{"compound": "MoAu2 intermetallic", "space_group": "No. 194", "method": "ML-DFT-r2SCAN", "sound velocity vT (shear mode) [km s⁻¹]": 1.7}
{"compound": "strontium tin arsenide SrSn2As", "space_group": "No. 11", "method": "ML-r2SCAN+rVV10", "minimum unscreened plasma frequency [eV]": 1.8}